A fitted model's guesses for known or invented materials (not calculations)

At the ML-DFT (r2SCAN) level, tetragonal SnHf3 (#139) shows a least unscreened plasma energy over polarisations of 3.51 eV. At the ML-r²SCAN+rVV10 level, orthorhombic PbP3 (#25) shows a least unscreened plasma energy over polarisations of 2.21 eV. According to ML-DFT (r2SCAN), Y2Au5Zn5 (Pmmm) has a least unscreened plasma energy over polarisations of 4.72 eV. At the ML-DFT (r2SCAN) level, Ba2ScPt4Sn3 (P-4m2) shows a least unscreened plasma energy over polarisations of 2.20 eV. At the ML-DFT (r2SCAN) level, hexagonal Bi2RhMn6 (#189) shows a least unscreened plasma energy over polarisations of 2.33 eV. At the ML-DFT (r2SCAN) level, orthorhombic Bi5N4F (#71) shows a least unscreened plasma energy over polarisations of 1.65 eV. At the ML-r²SCAN+rVV10 level, ZrTa2Ge3P4Au12C2 (C2/m) shows a least unscreened plasma energy over polarisations of 2.41 eV. At the ML-DFT (r2SCAN) level, monoclinic Al8BiLa2 (#6) shows a least unscreened plasma energy over polarisations of 2.81 eV. At the ML-DFT (r2SCAN) level, rhombohedral AuPt8Cu3Zr8 (#148) shows a least unscreened plasma energy over polarisations of 2.29 eV. According to ML-DFT (r2SCAN), orthorhombic Ag2GaMgLa9 (#38) has a least unscreened plasma energy over polarisations of 1.78 eV. At the ML-DFT (r2SCAN) level, Zr6GaSb5 (Immm) shows a least unscreened plasma energy over polarisations of 3.04 eV. According to ML-DFT (r2SCAN), tetragonal Ti12Er (#139) has a least unscreened plasma energy over polarisations of 1.93 eV.